Predictions of a model fitted to DFT for materials that may not exist (not simulated directly)

1. ScAuSn (110) on Tm2O2S (0001): ML-r²SCAN+rVV10 with HSE06 band edges (remark: 4f levels left out) band offset VBM(ScAuSn) − VBM(Tm2O2S) 2.90 eV
2. AlInN2 (110) [wurtzite (10-10)] on Al5C3N (0001): ML-r²SCAN+rVV10 with HSE06 band edges band offset VBM(AlInN2) − VBM(Al5C3N) -0.91 eV
3. PdF4 (010) on MgSb2O6 (101): ML-r²SCAN+rVV10 with HSE06 band edges band offset VBM(PdF4) − VBM(MgSb2O6) -0.51 eV
4. InAs (100) on SrH2 (100): ML-r²SCAN+rVV10 with HSE06 band edges band offset VBM(InAs) − VBM(SrH2) 1.87 eV